Surrogate-model predictions for known or invented materials

According to ML-r2SCAN+rVV10, a-Ag23B9Se68 (remark: a learned potential made the glass) has a ΔE_f of 0.0 eV per atom.

According to ML-r2SCAN+rVV10, amorphous Ge35Sb5S60 (remark: a learned potential made the glass) has a ΔE_f of -0.2 eV per atom.

According to ML-r2SCAN+rVV10, amorphous 65.5Al2O3–23.5ZrO2–8.4SiO2–2.5La2O3 (mol%) (remark: a learned potential made the glass) has a ΔE_f of -3.3 eV per atom.

At the ML-r2SCAN+rVV10 level, amorphous 66.7SiO2–19.3Li2O–14B2O3 (mol%) (remark: a learned potential made the glass) shows a ΔE_f of -2.8 eV per atom.

According to ML-r2SCAN+rVV10, amorphous Si39Ti27Al18Zr16 oxide (remark: a learned potential made the glass) has a ΔE_f of -3.2 eV per atom.

According to ML-r2SCAN+rVV10, amorphous 74.7SnO2–9.9Ta2O5–15.4SiO2 (mol%) (remark: a learned potential made the glass) has a ΔE_f of -2.1 eV per atom.

At the ML-r2SCAN+rVV10 level, amorphous Si50Mg41B9 oxynitride with 58% N (remark: a learned potential made the glass) shows a ΔE_f of -1.8 eV per atom.

According to ML-r²SCAN, amorphous Ta82Zr18 (remark: a learned potential made the glass) has a ΔE_f of 0.2 eV per atom.

According to ML-r²SCAN, a-Ir68P27Si5 (remark: a learned potential made the glass) has a ΔE_f of -0.2 eV per atom.

At the ML-r2SCAN+rVV10 level, amorphous Ni47Hf38Ti10La5 oxide (remark: a learned potential made the glass) shows a ΔE_f of -3.0 eV per atom.

At the ML-r2SCAN+rVV10 level, amorphous 66HfO2–34BaO (mol%) (remark: a learned potential made the glass) shows a ΔE_f of -3.6 eV per atom.

At the ML-r2SCAN+rVV10 level, a-Si47B33C14H6 (2.402 g/cm3) (remark: a learned potential made the glass) shows a ΔE_f of 0.3 eV per atom.

According to ML-r2SCAN+rVV10, amorphous In68Zn21Sn11 oxide (remark: a learned potential made the glass) has a ΔE_f of -1.7 eV per atom.

At the ML-r2SCAN+rVV10 level, amorphous 86.4HfO2–8.5Ta2O5–5.1La2O3 (mol%) (remark: a learned potential made the glass) shows a ΔE_f of -3.6 eV per atom.

At the ML-r2SCAN+rVV10 level, amorphous 96In2O3–4Ta2O5 (mol%) (remark: a learned potential made the glass) shows a ΔE_f of -1.8 eV per atom.

At the ML-r2SCAN+rVV10 level, amorphous 38.9Y2O3–38.1Al2O3–12.4HfO2–10.6SiO2 (mol%) (remark: a learned potential made the glass) shows a ΔE_f of -3.5 eV per atom.

According to ML-r2SCAN+rVV10, amorphous 44.9Al2O3–29BaO–20.3SiO2–5.8SrO (mol%) (remark: a learned potential made the glass) has a ΔE_f of -3.2 eV per atom.

According to ML-r2SCAN+rVV10, amorphous Zr43Sn38Hf12In7 oxide (remark: a learned potential made the glass) has a ΔE_f of -2.8 eV per atom.

At the ML-r2SCAN+rVV10 level, a-Si0.73Mg0.22Y0.05O0.877N0.585 (remark: a learned potential made the glass) shows a ΔE_f of -2.2 eV per atom.

At the ML-r2SCAN+rVV10 level, amorphous 35.9In2O3–39.4TiO2–19.7SiO2–4.9Ga2O3 (mol%) (remark: a learned potential made the glass) shows a ΔE_f of -2.5 eV per atom.

According to ML-r2SCAN+rVV10, amorphous 53.3Ga2O3–36.1TiO2–10.7Al2O3 (mol%) (remark: a learned potential made the glass) has a ΔE_f of -2.5 eV per atom.

At the ML-r2SCAN+rVV10 level, amorphous 65ZnO–22.7In2O3–12.3SnO2 (mol%) (remark: a learned potential made the glass) shows a ΔE_f of -1.7 eV per atom.

According to ML-r2SCAN+rVV10, a-Ca47Sb21Te23Si9 (remark: a learned potential made the glass) has a ΔE_f of -0.9 eV per atom.

According to ML-r2SCAN+rVV10, amorphous Si78Zn22 oxide (remark: a learned potential made the glass) has a ΔE_f of -2.7 eV per atom.

According to ML-r²SCAN, amorphous Fe92B4Ta4 (remark: a learned potential made the glass) has a ΔE_f of 0.1 eV per atom.

According to ML-r2SCAN+rVV10, amorphous 66.3ZnO–8.7Ga2O3–15.2SnO2–9.8SiO2 (mol%) (remark: a learned potential made the glass) has a ΔE_f of -1.8 eV per atom.

At the ML-r2SCAN+rVV10 level, amorphous 54.2ZnO–32.8SnO2–13Al2O3 (mol%) (remark: a learned potential made the glass) shows a ΔE_f of -2.0 eV per atom.

At the ML-r2SCAN+rVV10 level, a-B51Mg49 (2.421 g/cm3) (remark: a learned potential made the glass) shows a ΔE_f of 0.2 eV per atom.

At the ML-r2SCAN+rVV10 level, amorphous 62.8ZnO–28.2In2O3–9GeO2 (mol%) (remark: a learned potential made the glass) shows a ΔE_f of -1.7 eV per atom.

According to ML-r2SCAN+rVV10, amorphous 63.9SiO2–21.1Li2O–15P2O5 (mol%) (remark: a learned potential made the glass) has a ΔE_f of -2.7 eV per atom.

At the ML-r2SCAN+rVV10 level, amorphous 83.7ZnO–14.3WO3–2Ga2O3 (mol%) (remark: a learned potential made the glass) shows a ΔE_f of -1.7 eV per atom.

According to ML-r2SCAN+rVV10, amorphous 29.3Ta2O5–57.1ZrO2–9.3Al2O3–4.3Lu2O3 (mol%) (remark: a learned potential made the glass) has a ΔE_f of -3.3 eV per atom.